Ag2 Ir1 Sn8 (P-1); ML-r²SCAN; interband part of Im ε(ω) at a photon energy of 2 eV 28.4
Cr1 Sb3 Te6 (P2_1/m); ML-r2SCAN+rVV10 shifted to the HSE06 gap; n(0) 4.70
Lu2 O2 Se1 (P-3m1); ML-r²SCAN; hole polaron effective mass 1.42 mₑ
In1 Nb2 Ta2 (C2/m); ML-r²SCAN; plasmonic quality factor −ε1/ε2 at 633 nm 0.06
Ca3 O5 Ru1 (P2_1); ML-r²SCAN; lowest energy among non-FM spin configurations, referenced to FM -3 meV per magnetic atom
Rh6 Sc1 W1 (P4/mmm); ML-r²SCAN; minimum plasma frequency 5.11 eV
Au1 Ba2 O3 (Cmcm), Mn_Ba, at the allowed chemical potentials that minimize its formation energy; ML-r2SCAN with HSE06 band edges (remark: further charges may be stable); formation energy in the +1 charge state with the Fermi level at the valence band maximum 1.32 eV
Ca7Zr2Cu5Mo2O20 (P1); ML-r2SCAN+U; estimated direct-gap volume deformation potential aV 0.41 eV
Bi3MnO7 (Pm); ML-r2SCAN+U and HSE06; maximum thickness-shear electromechanical coupling coefficient k² 4.5 %
Ba3 Hf1 O7 Zr1 (Cmc2_1); ML-r²SCAN; vt 2.97 km s⁻¹
W3PtGa (C2/c); ML-r²SCAN; total DOS at the Fermi energy calculated with SOC 0.481 per eV per atom
B2 Ir1 N2 Ru1 Y2 (P-4m2); ML-r²SCAN; single-crystal elastic constant C13 149 GPa
As2 Ga3 Mo4 Nb2 P1 (Cmcm); ML-r²SCAN (remark: probably metallic, and in good metals electrons carry most of the heat); minimum lattice thermal conductivity κ_min 1.13 W m⁻¹ K⁻¹
Ba3 Ir6 La1 Pd2 (Pmm2); ML-r²SCAN; L* 77.7
Al1 Ba2 Pd1 Pt1 V1 (Ibam); ML-r²SCAN; reflectance at a wavelength of 550 nm 47.8 %
HfBiPd14 (P4/mmm); ML-r²SCAN; electronic density of states at the Fermi level N(EF) 0.80 per eV per atom